Properties predicted by machine learning

[ML-r²SCAN+rVV10 with HSE06 band edges] film of hexagonal Nb4AlC3(0001) on cubic GaN(110) (remark: this method failed a lab check): Schottky barrier Φn = 0.6 eV